formula; theory; remark; work of separation [J m⁻²]
interface between Y(0001) and polar orthorhombic hafnia-structured ZrO₂(110); ML-r2SCAN+rVV10; this method failed a lab check; 2.26
interface between Na(110) and La-terminated La₂SiO₅(010); ML-r2SCAN+rVV10; this method failed a lab check; 0.57